Surrogate-model predictions

Formula & Method & Remark & Interface separation energy [J m-2] \\
\hline
W$_{5}$Si$_{3}$(101) (I4/mcm) grown on AlPO$_{4}$(10$\bar{1}$0) (P3$_{1}$21) & ML-estimated r2SCAN+rVV10 & this method failed a lab check: work of separation & 1 \\
V$_{8}$N(110) (P4$_{2}$/mnm) grown on YF$_{3}$(010) (Pnma) & ML-estimated r2SCAN+rVV10 & this method failed a lab check: work of separation & 0.98 \\
TiW(110) (Fd$\bar{3}$m) [bcc (110)] grown on YNi$_{2}$(111) (Fd$\bar{3}$m) & ML-estimated r2SCAN+rVV10 & - & 3.38 \\
Fm-3m LaP(100) on P42/mnm ZnF2(100) & ML-estimated r2SCAN+rVV10 & - & 0.87 \\
Pnma Ni2Si(100) on Ima2 Ca2Al2O5(110) & ML-estimated r2SCAN+rVV10 & this method failed a lab check: work of separation & 1.38 \\
NbGa$_{3}$(001) (I4/mmm) grown on BiO$_{2}$(100) (C2/c) & ML-estimated r2SCAN+rVV10 & this method failed a lab check: work of separation & 2.62 \\
Co$_{2}$FeSi(100) (Fm$\bar{3}$m) grown on PrMg(110) (Pm$\bar{3}$m) & ML-estimated r2SCAN+rVV10 & - & 2.92 \\
HfTe$_{2}$(0001) (P$\bar{3}$m1) grown on YbPd(111) (Pm$\bar{3}$m) & ML-estimated r2SCAN+rVV10 & - & 1.43 \\
Ru$_{5}$Si$_{3}$(100) (Pbam) grown on RuAl$_{2}$(101) (Fddd) & ML-estimated r2SCAN+rVV10 & this method failed a lab check: work of separation & 4.13 \\
Ti$_{3}$Se$_{4}$(11$\bar{2}$0) (P6$_{3}$/m) grown on AuSn(10$\bar{1}$0) (P6$_{3}$/mmc) & ML-estimated r2SCAN+rVV10 & - & 0.55 \\
CuS$_{2}$(100) (Pa$\bar{3}$) grown on PrN(100) (Fm$\bar{3}$m) & ML-estimated r2SCAN+rVV10 & this method failed a lab check: work of separation & 1.31 \\
Hf(10$\bar{1}$1) (P6$_{3}$/mmc) grown on CuGaS$_{2}$(101) (I$\bar{4}$2d) & ML-estimated r2SCAN+rVV10 & this method failed a lab check: work of separation & 2.73 \\
BaMoO$_{3}$(100) (Pm$\bar{3}$m) grown on VNi$_{3}$(001) (I4/mmm) & ML-estimated r2SCAN+rVV10 & - & 3.22 \\
BaI$_{2}$(001) (Pnma) grown on BeO(0001)A (P6$_{3}$mc) & ML-estimated r2SCAN+rVV10 & - & 0.54 \\
Nb$_{3}$Te(110) (Pm$\bar{3}$n) grown on Ni$_{2}$Si(100) (Pnma) & ML-estimated r2SCAN+rVV10 & - & 4.91 \\
MoB(001) (I4$_{1}$/amd) grown on Ti$_{2}$GaN(10$\bar{1}$1) (P6$_{3}$/mmc) & ML-estimated r2SCAN+rVV10 & - & 3.45 \\